# ML estimates

[ML-r2SCAN meta-GGA] Ga2PtIrCa (P4/nmm): fraction of daylight transmitted by a 10-nm-thick film = 23.4 %